Please note that all values here are machine-learned estimates of the indicated method's results, not actual calculations or measurements. Some random noise has been added.

Our ML-HSE06 estimate of the stepwise interstitial binding energy for B at an interstitial site added to a vacancy decorated with one B on adjacent substitutional sites in Ge (Fd-3m) (remark: all defects neutral) is 5.32 eV.
Checked the ML-HSE06 interstitial trapping energy (energy before capture minus energy after, neutral charge states throughout) for the dopant-decorated vacancy In3V in Ge (Fd-3m) with interstitial S attached and got 4.0 eV.
Turning to a monovacancy immediately neighbouring one Ti atom in place of a host Si atom in silicon (remark: all defects neutral), the ML-HSE06 binding energy amounts to 3.0 eV.
Within the ML-HSE06 approximation, the complex binding energy (sum of the two neutral formation energies minus that of the neutral pair) for a defect pair in silicon with Na occupying one Si site next to the B_i defect takes the value 5.13 eV.
For Ni on the Ge sublattice and the Ru interstitial on neighbouring sites in SiGe, the neutral complex binding energy expected from ML-HSE06 is about 1.9 eV.
If you need the capture energy (drop in energy on adding one neutral interstitial to the neutral cluster) for Ge containing a single Ta interstitial attached to a complex of one vacancy and one In on adjoining lattice sites, ML-HSE06 gives 3.0 eV.
With the ML-HSE06 functional, the capture energy (drop in energy on adding one neutral interstitial to the neutral cluster) for O at an interstitial site attached to the vacancy-dopant cluster BeV in Ge (Fd-3m) works out to 2.17 eV.
For a monovacancy with one Se and three Bi substituted in its first shell in germanium, ML-HSE06 gives the overall cluster binding energy (all species neutral, positive when more stable than the fully separated parts) as 6.8 eV.
Estimated neutral-pair binding energy for a complex of an extra Cr atom between lattice sites and Cu on the Si sublattice at nearest-neighbour separation in SiGe, ordered as zinc blende (the real alloy is random) (ML-HSE06): 1.9 eV.
ML-HSE06 | an extra S atom between lattice sites adjacent to the Nb_i defect in SiGe, ordered as zinc blende (the real alloy is random) | pair dissociation energy (energy needed to split the neutral pair into isolated neutral defects) | 0.58 eV
Using ML-HSE06, we find that the trap binding energy (last interstitial only, all species neutral, positive if trapped) for one Pt atom in an interstitial position bound to a dopant-vacancy complex of composition Sn4V in Si (Fd-3m) is about 1.6 eV.
Checked the ML-HSE06 interstitial binding energy (relative to the existing neutral cluster and a distant neutral interstitial, positive if bound) for an interstitial Ni atom attached to the vacancy-centred In3V cluster in germanium and got 1.46 eV.
We consider Re substituting for Ge with the Ga-on-Si substitution as its nearest neighbour in SiGe (F-43m) (remark: all defects neutral), for which the ML-HSE06 pair binding energy is about -0.1 eV.
When an extra Mn atom between lattice sites as a nearest neighbour of a single Ru atom replacing Ge in SiGe, ordered as zinc blende (the real alloy is random) (remark: all defects neutral) is treated with ML-HSE06, the pairwise binding energy is 1.99 eV.
With ML-HSE06, the trapping energy (energy released when the neutral cluster binds one more neutral interstitial) for a monovacancy with four Ge substituted in its first shell in silicon with interstitial Ta attached is 2.4 eV.
Checked the ML-HSE06 binding energy (cost of moving the two defects far apart, all species neutral) for SiGe, ordered as zinc blende (the real alloy is random) containing substitutional As on the Si site and substitutional Re on the Si site as nearest neighbours and got 1.29 eV.
